# Properties predicted by machine learning for real and hypothetical materials (not calculations)

GeAs4Se4 in P-3m1, trigonal was studied in ML-optB88-vdW, where its estimated energy gap equals 0.0 eV.

Within ML-r2SCAN, LaPa7O19 in P-6c2 is found to have an estimated energy gap of 2.9 eV.

La3ScSb2 in P1 was studied in ML-r2SCAN+rVV10, where its estimated energy gap equals 0.0 eV.

NaZr4Mn6Te2N11 in Imm2, orthorhombic was studied in ML-r2SCAN, where its estimated energy gap equals 0.0 eV.

Within ML-r2SCAN+rVV10, In4Ge8As3O in R-3m, rhombohedral is found to have an estimated energy gap of 0.0 eV.

SrAu2Mg3 in C2/m, monoclinic was studied in ML-r2SCAN, where its estimated energy gap equals 0.0 eV.

Within ML-r2SCAN, Tm3Zr2Nb3Mo in C2/m (remark: 4f levels left out) is found to have an estimated energy gap of 0.0 eV.

Within ML-r2SCAN, RuCu2Zn6 in C2/m, monoclinic is found to have an estimated energy gap of 0.0 eV.